| crystal | symmetry | theory | free-carrier plasma frequency [eV] |
|---|---|---|---|
| Sc2ZrMn4Ge4 | Immm | ML-r2SCAN | 1.63 |
| YNbCo4B4 | P4/mmm | ML-r2SCAN | 4.08 |
| Fe6Zn2Al | R-3m | ML-r2SCAN | 5.20 |
| LaRu4P4 | P4/mmm | ML-r2SCAN | 3.49 |